Al₀.₇₅Ga₀.₂₅As₀.₉₃₇₅P₀.₀₆₂₅/Ge interface, pseudomorphic on GaP₀.₅Sb₀.₅(001)
functional: ML-HSE06 + spin-orbit coupling
remark: this method failed a lab check
hole barrier from the first layer into the second: -1.0 eV